## Ga3O7SrY (Cmm2, orthorhombic)
ML-r2SCAN results
r2SCAN-calculated gap in the absence of spin-orbit effects: 3.91 eV

## F8HK3Pb (C2/c, monoclinic)
ML-r2SCAN results
r2SCAN-calculated gap in the absence of spin-orbit effects: 4.08 eV